Q: What does ML-r2SCAN meta-GGA give for a Ni3Pd4Au(116) slab (space group I4/mmm, No. 139)?
A: The work function is 4.76 eV.